Output of a DFT surrogate for known or invented materials

ML-HSE run on a-Ti₀.₅Ta₀.₂₉Si₀.₂₁O₂.₁₄₅ (remark: a learned potential made the glass) finished: predicted band gap Eg including band-tail states = 4.24 eV
ML-r²SCAN run on amorphous scandium silicon tantalum oxynitride (Si/(Sc+Si+Ta) = 0.33, Ta/(Sc+Si+Ta) = 0.17, N/(N+O) = 0.35) (remark: a learned potential made the glass) finished: predicted band gap Eg including band-tail states = 2.90 eV
ML-r2SCAN+D3 run on a-Ge₀.₁₆As₀.₂₄Te₀.₄₈Se₀.₁₂ (remark: a learned potential made the glass) finished: predicted electronic band gap ignoring tail states = 1.09 eV
ML-r2SCAN+D3 run on a-Ge₀.₁₈Te₀.₈₂ (remark: a learned potential made the glass) finished: predicted electronic band gap ignoring tail states = 0.92 eV